Wherever a method is named below, the value is a machine-learned estimate of what it would give, not a calculation or measurement. Some random noise has been added.

ML-predicted HSE06 predicts the total association energy (energy released when the vacancy and all dopants come together, all species neutral) for the vacancy-centred C2NV cluster in Ge to be 2.12 eV.
Next is a complex of a single vanadium interstitial and H occupying one Ge site at nearest-neighbour separation in SiGe, where ML-predicted HSE06 puts the binding energy (drop in energy from two distant neutral defects to one neutral pair) at about 3.0 eV.
The pairwise binding energy obtained with ML-predicted HSE06 for a complex of Ni on the Ge sublattice and the Ca_Ge substitutional defect at nearest-neighbour separation in SiGe, ordered as zinc blende (the real alloy is random) (remark: all defects neutral) is 1.4 eV.
As for one N atom in place of a host Si atom adjacent to the Co_Si substitutional defect in silicon (remark: all defects neutral), the defect-pair binding energy with ML-predicted HSE06 comes out at 1.70 eV.
Property: pair binding energy; system: one Ta atom in an interstitial position and Ag substituting for Ge side by side in SiGe, ordered as zinc blende (the real alloy is random) (remark: all defects neutral); ML-predicted HSE06 value: about 1.7 eV.
